Estimates, from a fitted model

Columns: ML-estimated band gap [eV]; ML-estimated bulk modulus [gigapascals]; ML-estimated formation enthalpy [eV per atom]
MgCu2Cl6 is 2.6, 17.7, -1.24
Li0.98Na0.02FeS2O8 is 2.7, 46.7, -1.74
Mn0.45Zn0.55SiN2 is 3.8, 195, -1.03
Bi0.75Nd0.25SBr is 1.7, 30.0, -0.97
Li3Zn6Ga3S22P4 is 3.3, 40.8, -0.84
Cs3Mg3In5Se4S8 is 2.8, 25.7, -1.19
AlAgCd2S4 is 2.6, 63, -0.82
BaAu2(SO4)4 is 2.5, 18.7, -1.41
Ni3P1.83As0.17O8 is 4.6, 121, -1.96
Na2Ge2Hg3O8 is 3.0, 66, -1.36
Sr0.03Pb0.97Se is 0.27, 52, -0.54
CaYAgS3 is 2.8, 62, -1.83
CsAl0.1W1.9O6 (Fd-3m) is 2.9, 106, -2.30
Ge2TeS0.29O0.71 is 1.0, 27.9, -0.51
Al0.07Ga0.93N (P63mc) is 3.5, 200, -0.78
Mg3Se4 is 2.1, 46.0, -1.20
TlPS2 is 2.4, 18.5, -0.33
GeBiTe3 is 0.15, 34.9, -0.18
BiOCl0.2Br0.8 is 2.8, 45.8, -1.23
CuAl0.67Ga0.33Te2 is 1.7, 52, -0.42
RbBiO3 (R-3) is 2.3, 53, -1.29
Na0.17K0.83AsSe2 is 1.9, 16.7, -0.66
Cu2KTeS6 is 1.8, 29.3, -0.37
BaZr0.87Fe0.13O3 is 3.0, 151, -3.49